Estimates, from a fitted model

Each compound, then its ML-estimated heat conductivity [W/(m K)]
I4Zr = 0.75
Sr3Cd2Ru2O9 (strontium cadmium ruthenium oxide) = 2.5
NdYO3 = 2.5
Sr3MgTa2O9 (strontium magnesium tantalum oxide) = 3.0
Rb2TlCl3 (rubidium thallium chloride) = 0.60
LiYb0.52Bi0.48F4 = 1.6
NbCu3Se0.26S3.74 = 3.3
Gd3TaO7 (gadolinium tantalum oxide) (#225) = 1.2